Values estimated by a neural network for real and hypothetical materials (not simulated directly):

- ordered Cr₃Sn₀.₅Ge₀.₅ (space group Pm-3): ML-DFT (r2SCAN) Ranganathan–Ostoja-Starzewski anisotropy index 0.072
- Ca2InMoO6 (space group C2/m): ML-r2SCAN+U shifted to the HSE06 gap birefringence in the long-wavelength limit 0.086
- Bi₃RaBa₃SbO₁₀ (space group P2₁/m): ML-DFT (r2SCAN) band-gap shift per unit pressure -56 meV/GPa
- Cs2BeTiS4 (space group Fddd), Ti on S's site, in the growth that favours it most: ML-r2SCAN with HSE06 band edges (remark: further charges may be stable) formation energy (charge -1, Fermi level at VBM) 6.80 eV